tetragonal Ti7Al7Sb4Pd7Pt3Rh8 [P4/mmm] was studied in ML-r²SCAN, where its plasma energy equals 2.90 eV. tetragonal Ti6PtZn [P-4m2] was studied in ML-r²SCAN, where its plasma energy equals 2.38 eV. Within ML-r²SCAN, orthorhombic Pd3AuB [Amm2] is found to have a plasma energy of 5.44 eV. orthorhombic Cr5Zn2Si [Pbam] was studied in ML-r²SCAN, where its plasma energy equals 1.98 eV. Within ML-r2SCAN, from the Fermi surface, orthorhombic Nb2Al4CoC7 [Pmmm] is found to have an average unscreened plasma frequency of 3.12 eV. Within ML-r²SCAN, Mg14Zr14V3C9 [R-3m] is found to have a plasma energy of 2.40 eV. Within ML-r²SCAN, orthorhombic Pt3Cr2Ga6 [Pmmn] is found to have a plasma energy of 3.04 eV. Within ML-r²SCAN, orthorhombic La11Ag4Al9 [Cmmm] is found to have a plasma energy of 2.20 eV. Within ML-r²SCAN, monoclinic ScMgNiRh [C2/m] is found to have a plasma energy of 4.01 eV. orthorhombic La4SbSe2S [Imma] was studied in ML-r2SCAN+rVV10, where its plasma energy equals 3.37 eV. Within ML-r²SCAN, monoclinic Gd25Ti6Ru9 [P2/c] is found to have a plasma energy of 1.42 eV. Within ML-r²SCAN, monoclinic TiAu4Zn [C2/m] is found to have a plasma energy of 3.85 eV. Within ML-r²SCAN, monoclinic Ca2Fe2Si2C [C2/m] is found to have a plasma energy of 2.49 eV. monoclinic Ga4Au3Al2 [C2/m] was studied in ML-r²SCAN, where its plasma energy equals 6.26 eV. tetragonal Sc5TiZn4 [P4/mmm] was studied in ML-r²SCAN, where its plasma energy equals 2.75 eV. Within ML-r²SCAN, orthorhombic Pd6BiSb [Pmm2] is found to have a plasma energy of 4.61 eV.